compound; case; method; solution energy referenced to the solute's elemental chemical potential [eV]
fcc lead; Cr as a dilute alloying solute; ML-DFT (r2SCAN); 1.10
fcc magnesium; Al as a dilute alloying solute; ML-DFT (r2SCAN); -0.05